HfTe3 in bilayer form was studied in ML-r2SCAN+rVV10 (remark: this method failed a lab check), where its work of separation equals 0.381 J/m².
Within ML-r2SCAN+rVV10, Zn3Te4 in bilayer form (remark: this method failed a lab check) is found to have a work of separation of 0.316 J/m².
Within ML-r2SCAN+rVV10, PbTa2Te4 in bilayer form (remark: this method failed a lab check) is found to have a work of separation of 0.372 J/m².
Within ML-r2SCAN+rVV10, FeO(OH) in bilayer form (remark: this method failed a lab check) is found to have a work of separation of 0.912 J/m².
La4S3Se3 in bilayer form was studied in ML-r2SCAN+rVV10 (remark: this method failed a lab check), where its work of separation equals 0.335 J/m².
SrSSe3 in bilayer form was studied in ML-r2SCAN+rVV10 (remark: this method failed a lab check), where its work of separation equals 0.317 J/m².
CuTe2Cl in bilayer form was studied in ML-r2SCAN+rVV10 (remark: this method failed a lab check), where its work of separation equals 0.329 J/m².
Within ML-r2SCAN+rVV10, BaSb2S4 in bilayer form (remark: this method failed a lab check) is found to have a work of separation of 0.350 J/m².
Bi4Te3Se3 in bilayer form was studied in ML-r2SCAN+rVV10 (remark: this method failed a lab check), where its work of separation equals 0.292 J/m².
Pd3Mn2Te2 in bilayer form was studied in ML-r2SCAN+rVV10 (remark: this method failed a lab check), where its work of separation equals 0.488 J/m².
NbSe2Te2 in bilayer form was studied in ML-r2SCAN+rVV10 (remark: this method failed a lab check), where its work of separation equals 0.306 J/m².
Within ML-r2SCAN+rVV10, NiAl2S4 in bilayer form (remark: this method failed a lab check) is found to have a work of separation of 0.273 J/m².